Machine-learning estimates, not calculations

[ML-predicted r²SCAN+rVV10] monoclinic NbAs2(10-1) on a tetragonal PdS(110) substrate (remark: this method failed a lab check: work of separation): work of separation per unit area = 1.4 J/m2
[ML-predicted r²SCAN+rVV10] Ce(111)/MoN(0001) (remark: this method has passed no lab check, and failed one on pairs that react): interface separation energy = 4.1 J/m2
[ML-predicted r²SCAN+rVV10] body-centered cubic Nb(110) on a face-centered cubic Ag(110) substrate: work of separation per unit area = 2.9 J/m2
[ML-predicted r²SCAN+rVV10] Pnma Co2Si(100) on Ibam Ba2ZnBi2(010) (remark: this method failed a lab check: work of separation): work of separation per unit area = 1.7 J/m2
[ML-predicted r²SCAN+rVV10] Zr(0001) on HfC(001) (rock salt structure) (remark: this method has passed no lab check, and failed one on pairs that react): interface separation energy = 3.1 J/m2
[ML-predicted r²SCAN+rVV10] I4/mmm TiGa3(001) on I-4 Cu2ZnSnS4(100) (remark: this method failed a lab check: work of separation): work of separation per unit area = 1.9 J/m2
[ML-predicted r²SCAN+rVV10] Pm-3m LaCd(110) on P21/c Pt5Se4(001): work of separation per unit area = 2.4 J/m2
[ML-predicted r²SCAN+rVV10] Hf(0001)/C49-structured TiSi2(010) (remark: this method has passed no lab check, and failed one on pairs that react): interface separation energy = 3.9 J/m2
[ML-predicted r²SCAN+rVV10] Rh(001) on LiGaO2(100) (β-NaFeO2 structure) (remark: this method failed a lab check: a work of adhesion's change between two substrates): interface separation energy = 2.4 J/m2
[ML-predicted r²SCAN+rVV10] tetragonal Nb3Si(110) on a brownmillerite Ca2Al2O5(010) substrate (remark: this method failed a lab check: work of separation): work of separation per unit area = 2.4 J/m2
[ML-predicted r²SCAN+rVV10] Pm-3n Cr3Si(100) on P213 RhSi(110): work of separation per unit area = 4.2 J/m2
[ML-predicted r²SCAN+rVV10] monoclinic Nb6C5(11-1) on a hexagonal Dy(10-10) substrate: work of separation per unit area = 3.4 J/m2
[ML-predicted r²SCAN+rVV10] CsCl-type VTc(111) on a cubic BaF2(111) substrate (remark: this method failed a lab check: work of separation): work of separation per unit area = 1.5 J/m2
[ML-predicted r²SCAN+rVV10] Zr(0001)/PbWO4(001) (remark: this method failed a lab check: a work of adhesion's change between two substrates): interface separation energy = 2.5 J/m2
[ML-predicted r²SCAN+rVV10] hexagonal Mg(0001) on a corundum-type Cr2O3(01-12) substrate (remark: this method failed a lab check: work of separation): work of separation per unit area = 1.9 J/m2
[ML-predicted r²SCAN+rVV10] cubic RhSi(100) on a monoclinic Ag2SiS3(001) substrate (remark: this method failed a lab check: work of separation): work of separation per unit area = 1.3 J/m2